* Cd(0001) on TiSi-ended Ti5Si3(10−11) (Mn5Si3 structure): ML-r2SCAN+rVV10 (remark: this method failed a lab check) work of separation (WoS) 1.9 J m⁻²
* R-3m Ti5Al2C3(0001) on P63mc InN(0001)A: ML-r2SCAN+rVV10 (remark: this method failed a lab check) work of interfacial separation 4.7 J m⁻²
* hexagonal Tb (No. 194), Sb at infinite dilution: ML-r²SCAN solution enthalpy referenced to the pure solute element -2.3 eV
* NaRhP2O7 (P21), (100) surface: ML-r²SCAN γ_surf 1.0 J m⁻²